A fitted model's guesses for possibly hypothetical materials (not first-principles results)

Ba2Rh4InSn3 (space group P-4m2); ML-r2SCAN; solar absorptivity of the opaque material: 40.0 %